Compound & Functional & Remark & Valence offset (film less substrate) [eV] \\
\hline
hexagonal aluminum nitride (10-10)/cubic gallium arsenide (100) heterostructure & ML-r²SCAN+rVV10 with HSE06 band edges & - & -2.4 \\
R-3m CuAlO2(01-12) on Fm-3m MgO(100), fit 2 & ML-r²SCAN+rVV10 with HSE06 band edges & - & 2.0 \\
tetragonal thorium oxytelluride (001)/hexagonal molybdenum diselenide (0001) heterostructure & ML-r²SCAN+rVV10 with HSE06 band edges & - & -0.2 \\
P-3m1 La2O3(0001) on P42/mnm ZnF2(101) & ML-r²SCAN+rVV10 with HSE06 band edges & - & 2.1 \\
I41/amd TiO2(101) on Pn-3m Ag2O(110) & ML-r²SCAN+rVV10 with HSE06 band edges & - & -2.0 \\
Fm-3m SrO(100) on P63mc ZnO(0001)A & ML-r²SCAN+rVV10 with HSE06 band edges & - & -0.1 \\
grossite calcium dialuminate (110)/half-Heusler HoNiSb(110) heterostructure & ML-r²SCAN+rVV10 with HSE06 band edges & 4f levels left out & -4.3 \\
rhombohedral RbHoS$_2$(10-14)/cubic calcium selenide (100) heterostructure, lattice match 2 & ML-r²SCAN+rVV10 with HSE06 band edges & 4f levels left out & -0.5 \\
cubic TbNiSb(100)/cubic indium antimonide (110) heterostructure & ML-r²SCAN+rVV10 with HSE06 band edges & 4f levels left out & 0.2 \\
P63mc BeO(10-10) on R-3m MgAl2Se4(0001) & ML-r²SCAN+rVV10 with HSE06 band edges & - & -3.1 \\
cubic chromium nitride (100)/trigonal CaMg$_2$As$_2$(10-11) heterostructure & ML-r²SCAN+rVV10 with HSE06 band edges & - & -0.4 \\
tetragonal copper zinc germanium sulfide (001)/tetragonal AgYTe$_2$(001) heterostructure & ML-r²SCAN+rVV10 with HSE06 band edges & - & -0.4 \\